Surrogate-model predictions for real and hypothetical materials.

| Formula | Theory | Work of separation without relaxation [J m⁻²] |
|---|---|---|
| single-layer PtSe₂/RuAl(110) interface | ML-r2SCAN+rVV10 | 1.81 |
| monolayer SnS on Ni(100) | ML-r2SCAN+rVV10 | 2.76 |
| monolayer BiOBr on V(110) | ML-r2SCAN+rVV10 | 1.06 |
| single-layer SnSe₂/Ru(0001) interface | ML-r2SCAN+rVV10 | 5.22 |
| single-layer InSe/Hf(0001) interface | ML-r2SCAN+rVV10 | 4.65 |
| single-layer PtSe₂/Sb(011̄2) interface | ML-r2SCAN+rVV10 | 0.39 |
| monolayer HfSe2 on MoSi2(110) | ML-r2SCAN+rVV10 | 0.74 |
| monolayer antimonene on Pt3Sn(111) | ML-r2SCAN+rVV10 | 1.66 |
| single-layer MoSi₂N₄/NbN(100) interface | ML-r2SCAN+rVV10 | 0.66 |
| single-layer WSSe (Se side down)/Tl(101̄0) interface | ML-r2SCAN+rVV10 | 0.37 |
| single-layer BiOBr/TiC(100) interface | ML-r2SCAN+rVV10 | 0.33 |
| single-layer SnS₂/Fe(110) interface | ML-r2SCAN+rVV10 | 5.84 |